Surrogate-model predictions

Q: What does ML-predicted HSE06 give for the Cu–Nb complex (Cu_i–Nb_Hf) in monoclinic hafnium dioxide (P21/c)?
A: The binding energy E_b (E_F at midgap, positive means attraction) is 0 eV.

Q: What does ML-estimated HSE06 give for the vanadium interstitial next to Ti replacing Al in sapphire (aluminium oxide)?
A: The binding energy E_b (Ti_Al^+ + vanadium_i^2+ → (Ti_Al–vanadium_i)^3+, positive means attraction) is -0.79 eV.